Surrogate-model predictions

Formula	Symmetry	Case	Functional	Remark	Result
zinc-blende BN	-	Hf at a site normally held by B and Al occupying one B site side by side	ML-HSE06	-	E_B (neutral) 0.23 eV
θ-Al2O3	-	nearest-neighbour pair of the Mg-on-Al substitution and the P-on-Al substitution	ML-predicted HSE06	-	complex binding energy with E_F at the conduction band's bottom -0.59 eV
fluorite CaF2	-	vacancy left by a missing Ca atom immediately neighbouring the Ta-on-Ca substitution	estimated HSE06	shallow levels aren't counted	E(-2/-3) − E_VBM 9.12 eV
SiC	-	Zr_int [+2], 4H	ML-predicted r2SCAN	-	migration barrier 2.33 eV
wurtzite BeO	-	interstitial Au atoms in the 0 charge state	ML-estimated HSE06	-	long-range migration barrier 0.86 eV
monoclinic HfO2	P21/c	Re_Hf-Ti_Hf pair	ML-estimated HSE06	shallow levels aren't counted	energy of the 0/-1 transition above the valence band top 3.9 eV
zinc-blende BAs	-	substitutional Ge on the B sublattice paired with P on the B site	ML-estimated HSE06	-	binding energy, neutral complex from neutral partners 0.08 eV
rutile SnO2	-	Cd on the Sn site beside substitutional Al on the Sn sublattice	surrogate HSE06	-	fixed-charge binding energy for Al_Sn(0) + Cd_Sn(0) → Al_Sn–Cd_Sn(0) 0.97 eV
wurtzite GaN	-	single Ti atom replacing Ga and substitutional Mg on the Ga site side by side	ML-predicted HSE06	-	energy gain upon Mg_Ga(-1) + Ti_Ga(+1) → Mg_Ga–Ti_Ga(0) 0.6 eV
zircon, ZrSiO4	-	first-neighbour pair formed by the Hf-on-Zr substitution and Hf substituting for Zr	surrogate HSE06	-	binding energy with pair and constituents neutral 0.02 eV
C	-	Sr_C + V_C complex in charge state +2, diamond-cubic	ML-predicted r2SCAN	-	migration enthalpy 8.4 eV
ZnS	F-43m	migration of interstitial palladium, zinc-blende, charge +1	ML-predicted r2SCAN	-	migration barrier 0.36 eV
diamond-cubic Ge	Fd-3m	Si_Ge-Cr_i pair	ML-predicted HSE06	-	binding energy evaluated at the conduction band's bottom 0.11 eV
bulk 2H-WSe2	-	Be_W-Cr_i complex	ML-estimated HSE06	-	defect-pair binding energy for Be_W(-2) + Cr_i(+1) → Be_W–Cr_i(-1) 2.58 eV
GaSb	-	La_Ga–V_Ga pair in charge state -1, zinc-blende	estimated HSE06	-	diffusion barrier 2.15 eV
zinc-blende GaAs	-	Hf on interstitial sites carrying total charge +3	ML-estimated r2SCAN	-	long-range migration barrier 1.7 eV
monoclinic ZrO2	-	F_i interstitial next to a Ni interstitial	ML-estimated HSE06	-	defect-pair binding energy for F_i(-1) + Ni_i(+2) → F_i–Ni_i(+1) 0.77 eV
A-type La2O3	-	nearest-neighbor pair of Na at a La site and N on the O site	ML-HSE06	-	binding energy (positive if they attract) (N_O(0) + Na_La(-2) → N_O–Na_La(-2)) 0.04 eV
litharge-type SnO	-	C on O's site next to a vacancy of Sn	estimated HSE06	shallow levels aren't counted	(+4/+3) level measured from the valence band maximum 0.24 eV
cubic Y2O3	Ia-3	C_O-F_O pair	surrogate HSE06	shallow levels aren't counted	transition level above valence band (+2/+1) 2.87 eV
rutile GeO2	P42/mnm	nearest-neighbor pair of Si at a Ge site and substitutional Mo on the Ge sublattice	estimated HSE06	-	binding energy (positive if they attract) (Mo_Ge(0) + Si_Ge(0) → Mo_Ge–Si_Ge(0)) 0.1 eV
rutile TiO2	-	F-on-O substitution and a single S atom replacing O side by side	surrogate HSE06	shallow levels aren't counted	ε(+3/+1) referenced to the valence band edge 1.5 eV
β-Ga2O3	-	germanium at a gallium site next to a Na_i interstitial	ML-predicted HSE06	-	binding energy (positive if they attract) (between neutral defects) -0.05 eV
zinc-blende InP	F-43m	C-on-In substitution and Si at a site normally held by In side by side	estimated HSE06	-	energy gain upon C_In(-1) + Si_In(+1) → C_In–Si_In(0) 0.52 eV